Surrogate-model predictions

[ML-estimated DFT-HSE06] C (Fd-3m), interstitial Cl next to interstitial Li: complex binding energy (positive means attraction) for Fermi energy at the valence band edge = 0.05 eV
[ML-predicted DFT-HSE06] diamond-cubic Ge, Bi_Ge–Pt_Ge pair: complex binding energy (positive means attraction) for neutral pair from neutral constituents = 0.77 eV
[surrogate DFT-HSE06] rutile GeO2 (P42/mnm), Cu on Ge's site next to N on O's site: complex binding energy (positive means attraction) for Cu_Ge (q = 0) + N_O (q = +2) ⇌ (Cu_Ge-N_O) (q = +2) = 4.05 eV
[ML-predicted DFT-HSE06] ceria (CeO2) (Fm-3m), C_O–N_i pair: complex binding energy (positive means attraction) for C_O (q = -2) + N_i (q = -1) ⇌ (C_O-N_i) (q = -3) = 0.26 eV
[estimated DFT-HSE06] C-type Y2O3, Ge_Y–Zn_Y pair: complex binding energy (positive means attraction) for Ge_Y (q = +1) + Zn_Y (q = -1) ⇌ (Ge_Y-Zn_Y) (q = 0) = 0.71 eV
[ML-estimated DFT-HSE06] alpha-Al2O3, Na_Al–Sn_Al pair: complex binding energy (positive means attraction) for Na_Al (q = -2) + Sn_Al (q = +1) ⇌ (Na_Al-Sn_Al) (q = -1) = 1.12 eV
[estimated DFT-HSE06] zinc blende GaP, Be_Ga–H_i pair: complex binding energy (positive means attraction) for Be_Ga (q = -1) + H_i (q = -1) ⇌ (Be_Ga-H_i) (q = -2) = -0.24 eV
[ML-estimated DFT-HSE06] monoclinic HfO2, Se_O–O_i pair: complex binding energy (positive means attraction) for Fermi energy at mid-gap = 0.94 eV
[ML-DFT-HSE06] C-type Sc2O3, Ca_Sc–In_Sc pair: complex binding energy (positive means attraction) for Ca_Sc (q = +1) + In_Sc (q = 0) ⇌ (Ca_Sc-In_Sc) (q = +1) = 0.23 eV
[ML-predicted DFT-HSE06] wurtzite ZnO, P_Zn–V_O pair: complex binding energy (positive means attraction) for P_Zn (q = +3) + V_O (q = 0) ⇌ (P_Zn-V_O) (q = +3) = -0.04 eV
[ML-estimated DFT-HSE06] HfSiO4 (I41/amd), Sr on Si's site next to interstitial N: complex binding energy (positive means attraction) for Sr_Si (q = +1) + N_i (q = +2) ⇌ (Sr_Si-N_i) (q = +3) = 1.57 eV
[ML-predicted DFT-HSE06] Si2N2O (Cmc2_1), Al_Si–Ga_Si pair: complex binding energy (positive means attraction) for Al_Si (q = -1) + Ga_Si (q = -1) ⇌ (Al_Si-Ga_Si) (q = -2) = -0.84 eV
[ML-estimated DFT-HSE06] 2H-MoS2 (P6_3/mmc), tellurium substituting for sulfur paired with an interstitial vanadium atom: complex binding energy (positive means attraction) for neutral pair from neutral constituents = 0.04 eV
[ML-estimated DFT-HSE06] wurtzite AlN, As_N–Nb_Al pair: complex binding energy (positive means attraction) for As_N (q = 0) + Nb_Al (q = +1) ⇌ (As_N-Nb_Al) (q = +1) = 0.65 eV
[estimated DFT-HSE06] 4H-SiC (P63mc), P on Si's site next to interstitial Be: complex binding energy (positive means attraction) for P_Si (q = +1) + Be_i (q = 0) ⇌ (P_Si-Be_i) (q = +1) = 0.29 eV
[surrogate DFT-HSE06] beta-Ga2O3 (C2/m), Ti on Ga's site next to interstitial Mn: complex binding energy (positive means attraction) for Fermi level at the host's own trapped hole's level = -1.09 eV